Th2Al2V9Cr9Sb2 in Imm2; ML-DFT (r2SCAN); rms Fermi velocity 1.48 ×10⁵ m/s
Mn3AlInGa2Au in F-43m; ML-DFT (r2SCAN); rms Fermi velocity 4.77 ×10⁵ m/s
ZrRuZn2 in Pmmn; ML-DFT (r2SCAN); rms Fermi velocity 4.58 ×10⁵ m/s
TmMn2 in P6_3/mmc; ML-DFT (r2SCAN); rms Fermi velocity 1.48 ×10⁵ m/s
NbNiIrGa in I-4m2; ML-DFT (r2SCAN); rms Fermi velocity 3.28 ×10⁵ m/s
Ca2Zn7Ni3Pd16 in P6_3/mmc; ML-DFT (r2SCAN); rms Fermi velocity 3.55 ×10⁵ m/s
Pd2Cu2Bi3 in C2/m; ML-DFT (r2SCAN); rms Fermi velocity 7.42 ×10⁵ m/s
V4MoZn3 in Pmmm; ML-DFT (r2SCAN); rms Fermi velocity 2.38 ×10⁵ m/s
Ba8RhAg2Au in P2/m; ML-DFT (r2SCAN); rms Fermi velocity 3.07 ×10⁵ m/s
HfSc8Si2GeMoN in P2/m; ML-DFT (r2SCAN); rms Fermi velocity 1.94 ×10⁵ m/s
Sr3Pt3Ge8 in C2/m; ML-DFT (r2SCAN); rms Fermi velocity 5.08 ×10⁵ m/s
Pr3AlSi2 in Pnma; ML-DFT (r2SCAN); rms Fermi velocity 2.37 ×10⁵ m/s